Estimated by a model fitted to DFT

We ran ML-estimated HSE06 on Ga in place of one Al atom paired with a Ni_Al substitution in α-Al2O3 in R-3c and found that its binding energy evaluated at the conduction band's bottom is -1.08 eV.
When F on N's site next to interstitial Mn in wurtzite GaN in P63mc is calculated with ML-predicted HSE06, the binding energy evaluated at the valence band's top is -2.45 eV.